film of cubic NaCl (100) on tetragonal TeO2 (110)
functional: ML-r²SCAN+rVV10
interface dipole: 0.31 eV

film of cubic MgAl2O4 (110) on tetragonal AgYTe2 (100), fit 3
functional: ML-r²SCAN+rVV10
interface dipole: -1.38 eV

Fm-3m SrF2(111) on P21/c BaO2H2(001)
functional: ML-r²SCAN+rVV10
interface dipole: 0.72 eV

film of orthorhombic Sr2Si (100) on orthorhombic ThSe2 (001)
functional: ML-r²SCAN+rVV10
interface dipole: -1.76 eV

film of tetragonal Hf3Te2 (001) on hexagonal MoTe2 (0001), fit 2
functional: ML-r²SCAN+rVV10
interface dipole: -0.16 eV

film of face-centered cubic Pt (111) on normal spinel MgIn2S4 (100)
functional: ML-r²SCAN+rVV10
interface dipole: 0.31 eV

film of body-centered tetragonal Pa (101) on cubic antiperovskite K3OI (110)
functional: ML-r²SCAN+rVV10
interface dipole: 2.76 eV

film of cubic FeCo (110) on monoclinic Ga2Se3 (010)
functional: ML-r²SCAN+rVV10
interface dipole: 0.44 eV

film of zinc-blende BN (110) on orthorhombic ScAlN2 (110) [wurtzite (10-10)]
functional: ML-r²SCAN+rVV10
interface dipole: 2.36 eV

film of cubic RbBr (100) on cubic Cu3NbSe4 (100)
functional: ML-r²SCAN+rVV10
interface dipole: -0.43 eV

film of monoclinic MgGeO3 (11-1) on cubic KMgF3 (110)
functional: ML-r²SCAN+rVV10
interface dipole: 0.30 eV

film of monoclinic MoO2 (100) on chalcopyrite AgInTe2 (001)
functional: ML-r²SCAN+rVV10
interface dipole: -1.00 eV

film of trigonal MgO2H2 (0001) on t-ZrO2 (101)
functional: ML-r²SCAN+rVV10
interface dipole: -1.28 eV

film of hexagonal Hf (10-11) on tetragonal SrS2 (112)
functional: ML-r²SCAN+rVV10
interface dipole: 1.11 eV

film of tetragonal CoPt (101) on rhombohedral MoS2 (0001)
functional: ML-r²SCAN+rVV10
interface dipole: 0.19 eV

film of palmierite-type Sr3V2O8 (0001) on hexagonal GaN (11-20)
functional: ML-r²SCAN+rVV10
interface dipole: -3.33 eV

Pm-3m RbMnF3(110) on Pm-3m SrZrO3(100)
functional: ML-r²SCAN+rVV10
interface dipole: 1.24 eV

Pbcm CaNb2O4(010) on Fm-3m KCl(100)
functional: ML-r²SCAN+rVV10
interface dipole: 0.97 eV

Im-3m W(110) on Fm-3m BaS(100)
functional: ML-r²SCAN+rVV10
interface dipole: 2.98 eV

film of rhombohedral Al2O3 (0001) on rhombohedral MgAl2Se4 (0001)
functional: ML-r²SCAN+rVV10
interface dipole: 0.62 eV

Fm-3m MgSe(100) on Fm-3m Na2S(110), fit 3
functional: ML-r²SCAN+rVV10
interface dipole: 0.89 eV

film of orthorhombic ZnCl2 (110) on cubic InAs (110)
functional: ML-r²SCAN+rVV10
interface dipole: 0.87 eV

film of tetragonal CdZnTe2 (001) [zincblende (100)] on tetragonal AgIn5Se8 (001)
functional: ML-r²SCAN+rVV10
interface dipole: 0.45 eV

film of monoclinic BiSe2 (100) on chalcopyrite MgGeAs2 (001)
functional: ML-r²SCAN+rVV10
interface dipole: 0.29 eV